Surrogate-model predictions

When a rhombohedral NiS(11-20)/monoclinic ZrO2(110) stack is calculated with ML-predicted r2SCAN+rVV10 (remark: this method failed a lab check: work of separation), the work of separation W_sep is 0.6 J/m². We ran ML-predicted r2SCAN+rVV10 on a cubic Laves phase PrMg2(111)/cubic Li2Te(111) stack (remark: this method failed a lab check: work of separation) and found that its work of separation W_sep is 0.69 J/m². When TaN-terminated ε-TaN-type TaN(11−21) with an In(101) overlayer is calculated with ML-predicted r2SCAN+rVV10 (remark: this method has passed no lab check, and failed one on pairs that react), the work of separation W_sep is 1.84 J/m². We ran ML-predicted r2SCAN+rVV10 on P21/m ZrTe3(001) on I4/mmm MoSi2(110) and found that its work of separation W_sep is 1.18 J/m². When P4/nmm LaSF(001) on Fm-3m PbS(100) is calculated with ML-predicted r2SCAN+rVV10, the work of separation W_sep is 1.13 J/m². We ran ML-predicted r2SCAN+rVV10 on a hexagonal LaZn5(10-10)/hexagonal Zr5Al3C(10-10) stack and found that its work of separation W_sep is 2.8 J/m². We ran ML-predicted r2SCAN+rVV10 on P6/mmm CoSn(10-10) on Pbam Ru5Si3(010) and found that its work of separation W_sep is 4.41 J/m². We ran ML-predicted r2SCAN+rVV10 on a cubic BeSe(100)/tetragonal CaHCl(001) stack and found that its work of separation W_sep is 0.46 J/m². When a cubic NbC(100)/tetragonal AgAlS2(103) stack is calculated with ML-predicted r2SCAN+rVV10 (remark: this method failed a lab check: work of separation), the work of separation W_sep is 0.97 J/m². We ran ML-predicted r2SCAN+rVV10 on a tetragonal Mo2B(211)/tetragonal Mo2N(100) stack and found that its work of separation W_sep is 4.2 J/m². When a hexagonal MnBi(10-10)/C11b TaNi2(112) stack is calculated with ML-predicted r2SCAN+rVV10, the work of separation W_sep is 2.5 J/m². We ran ML-predicted r2SCAN+rVV10 on Ta2Si(112) with a Pt3Sn(111) overlayer (remark: this method has passed no lab check, and failed one on pairs that react) and found that its work of separation W_sep is 3.87 J/m². When an orthorhombic NiSi(001)/orthorhombic SrCO3(101) stack is calculated with ML-predicted r2SCAN+rVV10 (remark: this method failed a lab check: work of separation), the work of separation W_sep is 0.76 J/m². When Im-3m Ta(110) on P-3m1 Sb2Te(0001) is calculated with ML-predicted r2SCAN+rVV10, the work of separation W_sep is 2.64 J/m². We ran ML-predicted r2SCAN+rVV10 on Fd-3m NdPt2(110) on R-3c Ga2O3(01-12) (remark: this method failed a lab check: work of separation) and found that its work of separation W_sep is 2.11 J/m². We ran ML-predicted r2SCAN+rVV10 on P-6m2 MoC(10-11) on P63/mmc WSe2(0001) (remark: this method failed a lab check: work of separation) and found that its work of separation W_sep is 0.93 J/m². When a B1 KF(100)/rhombohedral BaSnF6(10-10) stack is calculated with ML-predicted r2SCAN+rVV10, the work of separation W_sep is 0.36 J/m². We ran ML-predicted r2SCAN+rVV10 on a trigonal Ta2C(0001)/orthorhombic ScSi(111) stack and found that its work of separation W_sep is 3.94 J/m². We ran ML-predicted r2SCAN+rVV10 on Pca21 Bi2MoO6(100) on Pnma Na2S5(110) and found that its work of separation W_sep is 0.53 J/m². When a tetragonal Fe2B(101)/hexagonal Hf2S(10-12) stack is calculated with ML-predicted r2SCAN+rVV10, the work of separation W_sep is 3.82 J/m². We ran ML-predicted r2SCAN+rVV10 on a trigonal TiSe2(0001)/trigonal Ge2Sb2Te5(0001) stack (remark: this method failed a lab check: work of separation) and found that its work of separation W_sep is 0.29 J/m². When a fcc Cu(111)/orthorhombic MgSiN2(100) stack is calculated with ML-predicted r2SCAN+rVV10 (remark: this method failed a lab check: work of separation), the work of separation W_sep is 1.79 J/m². We ran ML-predicted r2SCAN+rVV10 on a rhombohedral CdCl2(0001)/rhombohedral RbHoS2(0001) stack and found that its work of separation W_sep is 0.17 J/m². We ran ML-predicted r2SCAN+rVV10 on a 3C-Ag(110)/cubic YbHg(110) stack and found that its work of separation W_sep is 2.08 J/m². When a hexagonal Hf5Al3N(10-10)/tetragonal PbTiO3(100) stack is calculated with ML-predicted r2SCAN+rVV10 (remark: this method failed a lab check: work of separation), the work of separation W_sep is 2.11 J/m². When a cubic ScPd3(100)/rutile-type IrO2(100) stack is calculated with ML-predicted r2SCAN+rVV10, the work of separation W_sep is 3.91 J/m². We ran ML-predicted r2SCAN+rVV10 on Pm-3m HoMg(100) on Pnma Cr3C2(001) and found that its work of separation W_sep is 3.51 J/m². We ran ML-predicted r2SCAN+rVV10 on a trigonal Co2AlSi2(0001)/β-Co(111) stack and found that its work of separation W_sep is 3.78 J/m². We ran ML-predicted r2SCAN+rVV10 on a cubic antiperovskite Ca3PN(110)/zircon GdVO4(100) stack and found that its work of separation W_sep is 1.05 J/m². We ran ML-predicted r2SCAN+rVV10 on a hexagonal Be(10-11)/tetragonal Hf2Ge(112) stack and found that its work of separation W_sep is 2.94 J/m². We ran ML-predicted r2SCAN+rVV10 on Fm-3m Co(100) on Pnnm FeSe2(010) (remark: this method failed a lab check: work of separation) and found that its work of separation W_sep is 2.18 J/m². We ran ML-predicted r2SCAN+rVV10 on a hexagonal Mo2GaC(0001)/trigonal BaMg2P2(0001) stack (remark: this method failed a lab check: work of separation) and found that its work of separation W_sep is 2.22 J/m².